crystal; space group; case; theory; remark; result
monoclinic SrCa5Se6; #12; -; ML-r2SCAN+rVV10; -; bulk modulus K 53 GPa
Mg2CdBi2; Pmma; -; ML-r2SCAN+rVV10; -; predicted energy band gap 0.00 eV
indium phosphide–magnesium selenide heterointerface, pseudomorphic on GaP(110); -; -; ML-HSE06 + spin-orbit coupling; this method failed a lab check; valence band step from MgSe to InP 1.46 eV
AgNbO3/PbTiO3 on K0.5Ag0.5Ta0.75Sb0.25O3(001); -; -; an ML model of a dielectric-dependent hybrid + spin-orbit coupling; this method failed a lab check; valence band step from PbTiO3 to AgNbO3 -0.31 eV
a-Fe–Zr–Co–Si (66 at.% Fe, 15 at.% Zr, 13 at.% Co and 6 at.% Si); -; -; ML-r²SCAN; a learned potential made the glass; density (d) 7.42 g cm⁻³
cubic silicon(110)/cubic calcium pyroniobate (110); -; -; ML-r2SCAN+rVV10; this method failed a lab check; ideal work of separation 1.13 J m-2
tetragonal sodium iodide; #129; -; ML-HSE06+D3; -; predicted energy band gap 4.60 eV
Tl2Se2O7; Cm; -; ML-r²SCAN; -; bulk modulus K 21.7 GPa
orthorhombic Ba2Ta2TeO10; #61; -; ML-r²SCAN; -; shear modulus μ 44.5 GPa
WRh3 on AlGaN2(10-10); -; -; ML-r2SCAN with HSE06 band edges; this method failed a lab check; Ec − EF at the interface 2.17 eV
hexagonal vanadium aluminum carbide (0001) on orthorhombic Ca3Ti2O7(100); -; -; ML-r2SCAN+rVV10 with HSE06 band edges; this method failed a lab check; Ec − EF at the interface 0.18 eV
hexagonal Nb3Al3VRe3Si3; #189; -; ML-r2SCAN, from the Fermi surface; -; mean plasma energy ħω_p 2.59 eV
rhombohedral BaGa2O(BO3)2; #155; N_{O}, in the growth environment that most promotes this defect; ML-r2SCAN with HSE06 band edges; further charges may be stable; E_form (EF at midgap) 2.72 eV
orthorhombic Si2Ni2GeP3Se2; #44; -; ML-r²SCAN; -; predicted energy band gap 0.00 eV
Mn6CrO7; C2/m; -; ML-r²SCAN; -; average linear thermal expansion coefficient at 300 K 10.2 ×10⁻⁶ K⁻¹
β-Al0.75In0.5Ga0.75O3–β-(AlxIn1−x)2O3 (x = 0.75) heterointerface, pseudomorphic on β-AlIn0.25Ga0.75O3(010); -; -; an ML model of a dielectric-dependent hybrid + spin-orbit coupling; this method failed a lab check; conduction band step from β-Al0.75In0.5Ga0.75O3 to β-Al1.5In0.5O3 0.90 eV
rhombohedral Ca2MgSnTe4; #166; H_{i}; an ML model of the study of a defect (r2SCAN+rVV10, against HSE06's band edges); further charges may be stable; defect formation energy for a midgap Fermi level, minimized over the allowed atomic chemical potentials 1.48 eV
amorphous S73La27 oxide; -; -; ML-r²SCAN; a learned potential made the glass; formation energy per atom (ΔEf) -2.53 eV per atom
AgSiPO; R3m; -; ML-r²SCAN; -; shear modulus μ 34.8 GPa
KxNa1−xNbO3 (x = 0.5)–LaxBi1−xScO3 (x = 0.5) heterointerface, pseudomorphic on CaSnO3(001); -; -; an ML model of a dielectric-dependent hybrid + spin-orbit coupling; this method failed a lab check; conduction band step from K0.5Na0.5NbO3 to La0.5Bi0.5ScO3 1.55 eV
amorphous Si47Zr28Al25 oxynitride with 24% N; -; -; ML-r2SCAN with HSE06's shift; "a learned potential made the glass; this method failed a lab check"; predicted optical band gap Eg from the Tauc plot 4.19 eV
hexagonal ThAuSi; #187; -; ML-r²SCAN; -; predicted energy band gap 0.00 eV
InxAl1−xP (x = 0.625)–aluminum arsenide heterointerface, pseudomorphic on In0.25Al0.75As(001); -; -; ML-HSE06 + spin-orbit coupling; this method failed a lab check; conduction band step from In0.625Al0.375P to AlAs -0.19 eV
Au3Cu contact on AlGaAs2(110); -; -; ML-r2SCAN with HSE06 band edges; this method failed a lab check; Ec − EF at the interface 1.10 eV
amorphous In58Si22Ga20 oxide; -; -; ML-r2SCAN+rVV10; a learned potential made the glass; elastic modulus (E) 98 GPa
monoclinic BeAs2; #15; Rh_{As}; ML-r2SCAN with HSE06 band edges; further charges may be stable; charge-state transition level (+/0) referenced to the VBM 0.06 eV
indium phosphide–aluminum arsenide heterointerface, pseudomorphic on GaAs(001); -; -; ML-HSE06 + spin-orbit coupling; this method failed a lab check; valence band step from AlAs to InP 0.25 eV
Pt2Ge on 3C-SiC(001); -; -; ML-r2SCAN with HSE06 band edges; this method failed a lab check; Ec − EF at the interface 0.65 eV
non-crystalline As–Sb–Se–S (29 at.% As, 15 at.% Sb, 11 at.% Se and 45 at.% S); -; -; ML-r2SCAN+D3; a learned potential made the glass; formation energy per atom (ΔEf) -0.10 eV per atom
monoclinic Sr2NiPtO6(40-3) slab; #12; -; ML-GGA-PBEsol; -; surface energy per unit area 1.10 J m-2
Ba2AlIn3Ge2O12; P-1; at 300 K; ML-r²SCAN; -; κL (isotopically pure) 3.4 W/(m·K)
orthorhombic Bi3NbO7; #20; Nb and Bi on each other's sites, charge: 0; ML-r²SCAN; -; site-exchange energy for two neighboring atoms 1.78 eV